{"compound": "Co(0001)/Sr-terminated SrZrO3(010) stack", "method": "ML-r2SCAN+rVV10", "remark": "this method failed a lab check", "work of interfacial separation per unit area [J/m^2]": 1.20}